Estimates, from a fitted model

Columns: ML-estimated thermal conductivity k [W/(m K)]; ML-estimated highest phonon frequency [cm^-1]; ML-estimated bulk modulus [GPa]; ML-estimated Debye temperature [K]
Sc0.8Ti0.2CoSb = 6.0, 290, 114, 358
Sc0.16Al0.84P = 7.7, 470, 80, 466
CeFe4Si12 = 7.5, 490, 146, 657
As0.4P0.6 = 12, 420, 29.4, 266
Nb3.31Mg0.69 = 17, 290, 146, 273
BH5IN = 1.4, 3200, 11.9, 210
Ce0.05Y0.95B5.9 = 43, 1300, 168, 691
RbAg5Te3 = 0.19, 170, 34.6, 136
BaSiAg2S4 = 0.54, 520, 49.6, 223
Cu0.88Ag0.1Ga0.05In0.95S2 = 3.0, 350, 66, 269
ZnHg2Te3 = 1.0, 180, 43.8, 156
SrTeS3 = 0.9, 370, 32.1, 226
Hg3AsO4F = 1.1, 790, 73, 173
strontium hafnium selenide (SrHfSe3) = 1.0, 240, 62, 228
Y4N2O0.9S2.1 = 3.8, 600, 95, 360
cubic ZrSi0.93O0.07 (#225) = 19, 440, 148, 508